* interface of In0.3125Ga0.6875As0.8125Sb0.1875 with Al0.1875Ga0.8125As0.75P0.25, (001) orientation, at the in-plane lattice constant of GaAs: ML-HSE06 + spin-orbit coupling (remark: this method failed a lab check) barrier height for electrons going from In0.3125Ga0.6875As0.8125Sb0.1875 to Al0.1875Ga0.8125As0.75P0.25 0.50 eV
* interface of GaAs0.125P0.4375Sb0.4375 with In0.1875Al0.75Ga0.0625As0.9375Sb0.0625, (001) orientation, at the in-plane lattice constant of GaAs: ML-HSE06 + spin-orbit coupling (remark: this method failed a lab check) barrier height for electrons going from GaAs0.125P0.4375Sb0.4375 to In0.1875Al0.75Ga0.0625As0.9375Sb0.0625 -0.20 eV
* interface of Ga0.125Al0.875N with In0.25Al0.5625Ga0.1875N, (0001) orientation, at the in-plane lattice constant of GaN: ML-HSE06 + spin-orbit coupling (remark: this method failed a lab check) barrier height for electrons going from Al0.875Ga0.125N to In0.25Al0.5625Ga0.1875N -1.22 eV
* interface of AlN with Zn0.8125Mg0.1875O, (10−10) orientation, at the in-plane lattice constant of In0.1875Ga0.8125N: ML-HSE06 + spin-orbit coupling (remark: this method failed a lab check) barrier height for electrons going from AlN to Mg0.1875Zn0.8125O -1.22 eV
* Al0.4375Ga0.5625As/Zn0.8125Cd0.125Mg0.0625S0.125Se0.875 on GaAs(001): ML-HSE06 + spin-orbit coupling (remark: this method failed a lab check) barrier height for electrons going from Al0.4375Ga0.5625As to Zn0.8125Cd0.125Mg0.0625S0.125Se0.875 -0.46 eV
* interface of In0.3125Al0.5625Ga0.125N with Ga0.25Al0.75N, (0001) orientation, at the in-plane lattice constant of Al0.1875Ga0.8125N: ML-HSE06 + spin-orbit coupling (remark: this method failed a lab check) barrier height for electrons going from In0.3125Al0.5625Ga0.125N to Al0.75Ga0.25N 1.28 eV
* interface of Ge0.34375Si0.65625 with Ge0.25Si0.75, (001) orientation, at the in-plane lattice constant of Si0.5Ge0.5: ML-HSE06 + spin-orbit coupling (remark: this method failed a lab check) barrier height for electrons going from Si0.65625Ge0.34375 to Si0.75Ge0.25 -0.09 eV
* interface of Ga0.1875In0.8125As with Al0.375In0.625P, (110) orientation, at the in-plane lattice constant of GaAs: ML-HSE06 + spin-orbit coupling (remark: this method failed a lab check) barrier height for electrons going from In0.8125Ga0.1875As to In0.625Al0.375P 0.71 eV
* InAs/In0.75Al0.25P on InP(001): ML-HSE06 + spin-orbit coupling (remark: this method failed a lab check) barrier height for electrons going from InAs to In0.75Al0.25P 0.81 eV
* AlAs0.8125Sb0.1875/In0.5Al0.5As0.625P0.375 on AlAs0.8125Sb0.1875(001): ML-HSE06 + spin-orbit coupling (remark: this method failed a lab check) barrier height for electrons going from AlAs0.8125Sb0.1875 to In0.5Al0.5As0.625P0.375 0.05 eV
* interface of Cd0.8125Hg0.1875Se with MgTe0.375Se0.625, (001) orientation, at the in-plane lattice constant of In0.7Al0.3As: ML-HSE06 + spin-orbit coupling (remark: this method failed a lab check) barrier height for electrons going from Hg0.1875Cd0.8125Se to MgSe0.625Te0.375 1.61 eV
* interface of In0.5Ga0.5As0.9375Sb0.0625 with AlP, (001) orientation, at the in-plane lattice constant of In0.25Ga0.75As: ML-HSE06 + spin-orbit coupling (remark: this method failed a lab check) barrier height for electrons going from In0.5Ga0.5As0.9375Sb0.0625 to AlP 0.13 eV
* interface of CdSe0.1875S0.8125 with Ga0.375In0.625As, (001) orientation, at the in-plane lattice constant of In0.25Al0.75As: ML-HSE06 + spin-orbit coupling (remark: this method failed a lab check) barrier height for electrons going from CdS0.8125Se0.1875 to In0.625Ga0.375As -0.03 eV
* interface of GaSb0.5P0.5 with In0.9375Al0.0625As0.75P0.25, (001) orientation, at the in-plane lattice constant of InP: ML-HSE06 + spin-orbit coupling (remark: this method failed a lab check) barrier height for electrons going from GaP0.5Sb0.5 to In0.9375Al0.0625As0.75P0.25 -0.67 eV
* interface of Ga0.1875Al0.8125As with In0.625Al0.25Ga0.125P, (110) orientation, at the in-plane lattice constant of Ge: ML-HSE06 + spin-orbit coupling (remark: this method failed a lab check) barrier height for electrons going from Al0.8125Ga0.1875As to In0.625Al0.25Ga0.125P 0.01 eV
* interface of Ga0.625In0.375N with Ga0.5625Al0.4375N, (10−10) orientation, at the in-plane lattice constant of GaN: ML-HSE06 + spin-orbit coupling (remark: this method failed a lab check) barrier height for electrons going from In0.375Ga0.625N to Al0.4375Ga0.5625N 1.28 eV
* interface of CdTe0.4375S0.5625 with MgTe0.5Se0.5, (110) orientation, at the in-plane lattice constant of Ge: ML-HSE06 + spin-orbit coupling (remark: this method failed a lab check) barrier height for electrons going from CdS0.5625Te0.4375 to MgSe0.5Te0.5 0.83 eV
* interface of InP0.5As0.5 with GaSb0.5As0.5, (001) orientation, at the in-plane lattice constant of InP: ML-HSE06 + spin-orbit coupling (remark: this method failed a lab check) barrier height for electrons going from InAs0.5P0.5 to GaAs0.5Sb0.5 0.39 eV
* interface of Ga0.875In0.125As with Al0.5625Ga0.4375As0.75P0.25, (001) orientation, at the in-plane lattice constant of GaAs: ML-HSE06 + spin-orbit coupling (remark: this method failed a lab check) barrier height for electrons going from In0.125Ga0.875As to Al0.5625Ga0.4375As0.75P0.25 0.35 eV
* interface of Ge0.1875Si0.8125 with Al0.0625In0.9375As, (110) orientation, at the in-plane lattice constant of In0.125Ga0.875As: ML-HSE06 + spin-orbit coupling (remark: this method failed a lab check) barrier height for electrons going from Si0.8125Ge0.1875 to In0.9375Al0.0625As -0.09 eV
* interface of Si0.53125Ge0.40625Sn0.0625 with Sn0.0625Si0.9375, (001) orientation, at the in-plane lattice constant of Ge: ML-HSE06 + spin-orbit coupling (remark: this method failed a lab check) barrier height for electrons going from Si0.53125Ge0.40625Sn0.0625 to Si0.9375Sn0.0625 -0.36 eV
* interface of Al0.125In0.875As with In0.25Al0.0625Ga0.6875As0.1875Sb0.8125, (001) orientation, at the in-plane lattice constant of In0.75Al0.25As: ML-HSE06 + spin-orbit coupling (remark: this method failed a lab check) barrier height for electrons going from In0.875Al0.125As to In0.25Al0.0625Ga0.6875As0.1875Sb0.8125 0.58 eV
* In0.5Ga0.5As0.3125P0.6875/In0.625Al0.375As0.8125P0.1875 on Cd0.0625Mg0.9375Se(110): ML-HSE06 + spin-orbit coupling (remark: this method failed a lab check) barrier height for electrons going from In0.5Ga0.5As0.3125P0.6875 to In0.625Al0.375As0.8125P0.1875 0.23 eV
* In0.4375Al0.5625As0.6875Sb0.3125/Al0.0625Ga0.9375Sb on InP(001): ML-HSE06 + spin-orbit coupling (remark: this method failed a lab check) barrier height for electrons going from In0.4375Al0.5625As0.6875Sb0.3125 to Al0.0625Ga0.9375Sb 0.19 eV